| Crystal | Space group | Case | Theory | Remark | Result |
|---|---|---|---|---|---|
| AlSbSe₄ | P2/m, no. 10 | - | ML-r²SCAN+rVV10 | without LO-TO splitting | highest zone-center phonon frequency 319 cm-1 |
| BiMn₄Sb₃Se₄ | Cm, no. 8 | (401̄) surface plane | ML-DFT (r2SCAN) | - | adsorption energy of H2O by r2SCAN -0.60 eV |
| single-layer SnS in contact with Ir(100) | - | - | ML-r²SCAN+rVV10 with HSE06 band edges | this method failed a lab check | electron barrier 0.80 eV |
| Al₉Pd₂Sr₃ | Immm, no. 71 | - | ML-DFT (r2SCAN) | - | estimated band gap 0.00 eV |
| VPt₂Ba₃O₉ | C2/m, no. 12 | - | ML-r²SCAN+U | - | estimated band gap 0.64 eV |
| Rb2TiTeSe2 | Cmcm | - | ML-r²SCAN+rVV10 | - | hole mass 0.60 m_e |
| Li₂Zn(H₂P₂O₇)₂·2H₂O | P1̄, no. 2 | - | ML-DFT (r2SCAN) | - | hole mass 13.9 m_e |
| LaBiO₃ | R3m, no. 160 | Mg-for-La substitution | ML-DD-RSH-CAM | further charges may be stable | transition level above valence band (0/-1) 1.42 eV |
| interface between Ta₀.₈Y₀.₂O₂.₃ and single-layer MoS₂ | - | - | ML-r²SCAN with hybrid band edges | a learned potential made the glass; this method failed a lab check | electron barrier 1.45 eV |
| MgHgZn2Se4 | I-42m | - | ML-r²SCANh | - | estimated band gap 2.01 eV |
| AlSnPt | Pbca, no. 61 | - | ML-DFT (r2SCAN) | - | estimated band gap 0.00 eV |
| ordered Sc₀.₂₅Ga₀.₇₅N | P4̄3m, no. 215 | (110) surface plane | ML-DFT (r2SCAN) | - | ionization energy 5.22 eV |
| PaSr₂RbBCl₁₁ | C2/c, no. 15 | - | ML-DFT (r2SCAN) | - | bulk modulus 14.8 GPa |
| interface of β-Ga₂O₃ with β-(Al₀.₇₅In₀.₂₅)₂O₃, coherently strained to (010)-oriented β-Al₁.₂₅In₀.₅Ga₀.₂₅O₃ | - | - | an ML model of a dielectric-dependent hybrid with spin–orbit coupling | this method failed a lab check | electron barrier from the first layer into the second 0.83 eV |
| CdNiO₄ | P1̄, no. 2 | - | ML-r²SCAN+U | - | shear modulus 42.5 GPa |
| Zn₇NiCa₂ | P4̄m2, no. 115 | - | ML-DFT (r2SCAN) | - | shear modulus 17.5 GPa |